Machine-learning estimates, not calculations

When Fm-3m ThN(100) on P-421c Pd4Se(110) is calculated with ML-predicted r²SCAN+rVV10, the W<sub>sep</sub> is 3.59 J/m2.
When Fm-3m DyH2(111) on P63/mmc Ti(0001) is calculated with ML-predicted r²SCAN+rVV10, the W<sub>sep</sub> is 2.5 J/m2.
When P3221 SiO2(01-11) on P-3m1 TiS2(0001) is calculated with ML-predicted r²SCAN+rVV10, the W<sub>sep</sub> is 0.65 J/m2.
We ran ML-predicted r²SCAN+rVV10 on Nb<sub>3</sub>Se<sub>4</sub> (10-10) with a ZrRu (110) overlayer and found that its W<sub>sep</sub> is 1.95 J/m2.
We ran ML-predicted r²SCAN+rVV10 on MgF<sub>2</sub> (110) with a TiW (100) [bcc (100)] overlayer (remark: this method failed a lab check: work of separation) and found that its W<sub>sep</sub> is 0.97 J/m2.
We ran ML-predicted r²SCAN+rVV10 on Tc (10-10) with a WSi<sub>2</sub> (101) overlayer and found that its W<sub>sep</sub> is 4.93 J/m2.
We ran ML-predicted r²SCAN+rVV10 on tetragonal MoO<sub>2</sub> (001) with an IrO<sub>2</sub> (110) overlayer and found that its W<sub>sep</sub> is 1.88 J/m2.
We ran ML-predicted r²SCAN+rVV10 on Ti<sub>2</sub>C (111) with an Er (0001) overlayer and found that its W<sub>sep</sub> is 3.64 J/m2.
When Pm-3n V3Sb(111) on Im-3m Fe(110) is calculated with ML-predicted r²SCAN+rVV10, the W<sub>sep</sub> is 4.6 J/m2.
We ran ML-predicted r²SCAN+rVV10 on HfB<sub>2</sub> (0001) with a Ta<sub>5</sub>B<sub>6</sub> (010) overlayer and found that its W<sub>sep</sub> is 6.29 J/m2.
When monoclinic MoO<sub>2</sub> (010) with a FeCo (110) overlayer is calculated with ML-predicted r²SCAN+rVV10, the W<sub>sep</sub> is 2.17 J/m2.
We ran ML-predicted r²SCAN+rVV10 on TiB (101) with a TiGe<sub>2</sub> (111) overlayer and found that its W<sub>sep</sub> is 3.68 J/m2.
When LaPt<sub>2</sub> (111) with a SrHg (100) overlayer is calculated with ML-predicted r²SCAN+rVV10, the W<sub>sep</sub> is 1.95 J/m2.
When F-43m GaSb(110) on I-42d CdSnP2(101) is calculated with ML-predicted r²SCAN+rVV10, the W<sub>sep</sub> is 0.84 J/m2.
We ran ML-predicted r²SCAN+rVV10 on an Al<sub>3</sub>Sc (111) coating on Pt-terminated PtCoO<sub>2</sub> (0001) (remark: this method has passed no lab check, and failed one on pairs that react) and found that its W<sub>sep</sub> is 5.89 J/m2.
When C2/m Ni3Sn4(100) on I41md TaAs(103) is calculated with ML-predicted r²SCAN+rVV10, the W<sub>sep</sub> is 2.22 J/m2.
When ZnCN<sub>2</sub> (110) with a KNO<sub>3</sub> (11-20) overlayer is calculated with ML-predicted r²SCAN+rVV10, the W<sub>sep</sub> is 0.38 J/m2.
We ran ML-predicted r²SCAN+rVV10 on BaAl<sub>2</sub>O<sub>4</sub> (0001) with a Ta<sub>2</sub>N (0001) overlayer (remark: this method failed a lab check: work of separation) and found that its W<sub>sep</sub> is 2.73 J/m2.
We ran ML-predicted r²SCAN+rVV10 on SrZnF<sub>4</sub> (001) with a Fe<sub>4</sub>N (110) overlayer (remark: this method failed a lab check: work of separation) and found that its W<sub>sep</sub> is 0.99 J/m2.
We ran ML-predicted r²SCAN+rVV10 on P-3m1 Ta2C(0001) on Cmcm NbB(111) and found that its W<sub>sep</sub> is 5.3 J/m2.
When PbSe (100) with a Ba<sub>2</sub>BiSbO<sub>6</sub> (11-20) overlayer is calculated with ML-predicted r²SCAN+rVV10, the W<sub>sep</sub> is 0.6 J/m2.
We ran ML-predicted r²SCAN+rVV10 on hexagonal La (0001) with a Ta<sub>2</sub>C (0001) overlayer and found that its W<sub>sep</sub> is 3.04 J/m2.
We ran ML-predicted r²SCAN+rVV10 on SrAgP (10-14) with a TiC (100) overlayer (remark: this method failed a lab check: work of separation) and found that its W<sub>sep</sub> is 0.98 J/m2.
We ran ML-predicted r²SCAN+rVV10 on CdCl<sub>2</sub> (0001) with a Tc (0001) overlayer (remark: this method failed a lab check: work of separation) and found that its W<sub>sep</sub> is 0.56 J/m2.